* ZnNiPtO4 (space group Imma): ML-r2SCAN+U shear modulus 61 GPa
* Na2BiCrSe4 (space group C2): ML-r²SCAN shear modulus 23 GPa